half-Heusler YPtSb(110) grown on perovskite LaLuO$_{3}$(001)
functional: ML-r2SCAN+rVV10
remark: this method failed a lab check
W$_{sep}$: 1.67 J m-2

rhombohedral Ba$_{3}$As$_{2}$O$_{8}$(01$\bar{1}$5) grown on tetragonal MgF$_{2}$(100)
functional: ML-r2SCAN+rVV10
remark: this method failed a lab check
W$_{sep}$: 0.88 J m-2

bcc Ta(100) grown on trigonal GaAsO$_{4}$(01$\bar{1}$2)
functional: ML-r2SCAN+rVV10
remark: this method failed a lab check
W$_{sep}$: 3.73 J m-2

P21/c La2SiO5(100) on Pm-3m MgAu(110)
functional: ML-r2SCAN+rVV10
remark: this method failed a lab check
W$_{sep}$: 1.13 J m-2

tetragonal ZrAl$_{3}$(001) grown on half-Heusler VFeSb(100)
functional: ML-r2SCAN+rVV10
remark: this method failed a lab check
W$_{sep}$: 3.12 J m-2

cubic AlP(100) grown on monoclinic Lu$_{2}$SiO$_{5}$(10$\bar{1}$)
functional: ML-r2SCAN+rVV10
remark: this method failed a lab check
W$_{sep}$: 1.49 J m-2

cubic NaBr(110) grown on tetragonal SnO$_{2}$(110)
functional: ML-r2SCAN+rVV10
remark: this method failed a lab check
W$_{sep}$: 0.77 J m-2

Fm-3m PrH2(110) on Pnma Sn2S3(101)
functional: ML-r2SCAN+rVV10
remark: this method failed a lab check
W$_{sep}$: 1.65 J m-2

rhombohedral Pt$_{2}$Te$_{3}$(0001) grown on tetragonal CuInSe$_{2}$(101)
functional: ML-r2SCAN+rVV10
remark: this method failed a lab check
W$_{sep}$: 0.30 J m-2

hexagonal GdInO$_{3}$(11$\bar{2}$0) grown on cubic FeRh(110)
functional: ML-r2SCAN+rVV10
remark: this method failed a lab check
W$_{sep}$: 1.93 J m-2

C49 ZrSi$_{2}$(021) grown on trigonal SrMg$_{2}$N$_{2}$(0001)
functional: ML-r2SCAN+rVV10
remark: this method failed a lab check
W$_{sep}$: 1.29 J m-2

monoclinic Nb$_{2}$Se(100) grown on rhombohedral InSe(0001)
functional: ML-r2SCAN+rVV10
remark: this method failed a lab check
W$_{sep}$: 0.62 J m-2